Estimated by a model fitted to DFT

SiC, As on the Si site paired with a Si vacancy carrying total charge -1, 3C | ML-HSE06 | energy barrier for diffusion (excluding formation) 4.19 eV